Surrogate-model predictions for possibly hypothetical materials:

We ran ML-r2SCAN+rVV10 with HSE06 band edges on a NiAl(110) contact to 1L arsenene (remark: this method failed a lab check) and found that its n-SBH is 0.7 eV.

When Ba and Sb on each other's sites in BaSb3 (C2/m) (charge: 0) is calculated with ML-r2SCAN+rVV10, the defect formation energy E_form of a closely spaced antisite pair is 1.9 eV.